Machine-learning estimates for possibly hypothetical materials (not first-principles results).

trigonal Sr$_{3}$MgGe$_{5}$O$_{14}$ (No. 150) / ML-r²SCAN+U and HSE06 / piezoelectric coefficient d$_{33}$ maximized over crystal orientation: 1.3 pC/N
tetragonal CaMoV$_{2}$O$_{8}$ (No. 119) / ML-r²SCAN / piezoelectric coefficient d$_{33}$ maximized over crystal orientation: 2.7 pC/N
CoHo2BS4 (C2) / ML-r²SCAN / piezoelectric coefficient d$_{33}$ maximized over crystal orientation: 7.3 pC/N
trigonal barium tetragermanate (BaGe$_{4}$O$_{9}$) (No. 150) / ML-r²SCAN / piezoelectric coefficient d$_{33}$ maximized over crystal orientation: 0.5 pC/N
hexagonal BaCaAs$_{2}$ (No. 189) / ML-r²SCAN+rVV10 and r²SCAN / piezoelectric coefficient d$_{33}$ maximized over crystal orientation: 1.9 pC/N
trigonal Ba$_{5}$Ni$_{2}$Pd$_{3}$O$_{10}$ (No. 152) / ML-r²SCAN+U and HSE06 / piezoelectric coefficient d$_{33}$ maximized over crystal orientation: 1.2 pC/N
monoclinic NaCaBe$_{2}$(BO$_{3}$)$_{2}$F (No. 9) / ML-r²SCAN / piezoelectric coefficient d$_{33}$ maximized over crystal orientation: 3.4 pC/N
orthorhombic MgCu$_{2}$Si$_{4}$Mo$_{2}$O$_{16}$ (No. 31) / ML-r²SCAN+U and HSE06 / piezoelectric coefficient d$_{33}$ maximized over crystal orientation: 4.9 pC/N
BaHfO7Si2 (No. 5) / ML-r²SCAN / piezoelectric coefficient d$_{33}$ maximized over crystal orientation: 3.8 pC/N
tetragonal Cd$_{2}$HgZnSe$_{4}$ (No. 121) / ML-r²SCAN+rVV10 and r²SCAN / piezoelectric coefficient d$_{33}$ maximized over crystal orientation: 5.9 pC/N
cubic SrTi$_{4}$O$_{9}$ (No. 216) / ML-r²SCAN / piezoelectric coefficient d$_{33}$ maximized over crystal orientation: 7.8 pC/N
Ag3VTe4 (P-43m) / ML-r²SCAN+rVV10 and r²SCAN / piezoelectric coefficient d$_{33}$ maximized over crystal orientation: 15.8 pC/N
monoclinic Cs$_{3}$KY$_{4}$Ge$_{4}$S$_{16}$ (No. 4) / ML-r²SCAN+rVV10 and r²SCAN / piezoelectric coefficient d$_{33}$ maximized over crystal orientation: 5.1 pC/N
triclinic Pt$_{2}$HoBSe$_{3}$S (No. 1) / ML-r²SCAN / piezoelectric coefficient d$_{33}$ maximized over crystal orientation: 6.9 pC/N
tetragonal Ag$_{2}$MgSiSe$_{4}$ (No. 121) / ML-r²SCAN / piezoelectric coefficient d$_{33}$ maximized over crystal orientation: 7.3 pC/N
KCaBe2(BO3)2F (Cc) / ML-r²SCAN / piezoelectric coefficient d$_{33}$ maximized over crystal orientation: 2.5 pC/N